# Surrogate-model predictions for real and hypothetical materials

In0.25Ga0.75As0.625Sb0.375/Ga0.3125In0.6875P heterojunction, (001) orientation, at the in-plane lattice constant of GaSb | ML-HSE06 with spin–orbit coupling (remark: this method failed a lab check) | valence band discontinuity ΔE_v (positive if higher in the first layer) 0.49 eV
P63/mmc MoTe2(0001) on P42/mnm NiF2(110), fit 2 | ML-r2SCAN+rVV10 with HSE06 band edges | valence band discontinuity ΔE_v (positive if higher in the film) 3.91 eV
Al3Sc(111) on HfO2(111) (baddeleyite structure) | ML-r2SCAN+rVV10 (remark: this method failed a lab check) | ideal work of separation 1.15 J/m^2
body-centered cubic Nb(110)/cubic BAs(111)A interface, coincidence cell 3 | ML-r2SCAN+rVV10 with HSE06 band edges (remark: this method failed a lab check) | n-SBH 0.98 eV
As2BiRuS7Sb2 (space group Pc) | ML-r2SCAN+rVV10 | average linear thermal expansivity at T = 300 K 12.5 ppm/K
amorphous Hf64Ti19Zr17 oxide | ML-DFT (r2SCAN) (remark: a learned potential made the glass) | static dielectric constant ε_0 21.5
a-La0.61Al0.27Zr0.12O1.56 | ML-DFT (r2SCAN) (remark: a learned potential made the glass) | static dielectric constant ε_0 21.5
LaMgCuGa intermetallic (space group F-43m), (210) face | ML-DFT (r2SCAN) | E_vac − E_F 3.19 eV